Formula & Method & Remark & Electron barrier height [eV] \\
\hline
Au(111)/1L PtS₂ & ML-r²SCAN+rVV10 with HSE06 band edges & this method failed a lab check & 0.85 \\